ML-DFT-HSE06 gives orthorhombic Pa<sub>3</sub>Ni<sub>5</sub> [Pnma, No. 62] an estimated band gap of 0.0 eV.
ML-HSE06+D3 gives monoclinic KZnInAs<sub>2</sub> [P2<sub>1</sub>/c, No. 14] an estimated band gap of 0.9 eV.
ML-DFT-HSE06 predicts that cubic Am<sub>6</sub>Be<sub>3</sub>Sc<sub>4</sub>Si<sub>3</sub>O<sub>24</sub> [I-43d, No. 220] has an estimated band gap of 2.6 eV.
ML-DFT-HSE06 gives orthorhombic HfTi<sub>4</sub>Fe<sub>8</sub>SnP<sub>8</sub> [Pnma, No. 62] an estimated band gap of 0.0 eV.
ML-HSE06+D3 gives hexagonal P<sub>4</sub>Se<sub>3</sub>S [P6<sub>3</sub>mc, No. 186] an estimated band gap of 2.1 eV.
ML-DFT-HSE06 predicts that SrAgCuSe2 [C2/m] has an estimated band gap of 1.2 eV.
ML-DFT-HSE06 predicts that monoclinic LiHgInTe<sub>3</sub> [Cm, No. 8] has an estimated band gap of 1.3 eV.
ML-DFT-HSE06 predicts that Cu5Ni4PO14 [P21/c] has an estimated band gap of 0.4 eV.
ML-DFT-HSE06 gives Na8CaTa2Br20 [P-1] an estimated band gap of 2.7 eV.
ML-DFT-HSE06 predicts that Ag3ZnGaAl [P3m1] has an estimated band gap of 0.0 eV.
ML-G0W0 with spin-orbit coupling predicts that BaSi2Te5 [Fd-3m] has an estimated band gap of 1.9 eV.
ML-DFT-HSE06 predicts that ScP5O14 [Pnma] has an estimated band gap of 7.2 eV.
ML-DFT-HSE06 gives orthorhombic HgInGaTe<sub>4</sub> [P2<sub>1</sub>2<sub>1</sub>2<sub>1</sub>, No. 19] an estimated band gap of 1.3 eV.
ML-DFT-HSE06 predicts that orthorhombic Ag<sub>4</sub>BiSbS<sub>5</sub> [Pnna, No. 52] has an estimated band gap of 1.9 eV.
ML-DFT-HSE06 gives high-temperature LiTa<sub>3</sub>O<sub>8</sub> [Pmma, No. 51] an estimated band gap of 4.2 eV.
ML-DD-RSH-CAM with spin-orbit coupling predicts that BaLi2Ca2As3Au [P63/mmc] has an estimated band gap of 0.8 eV.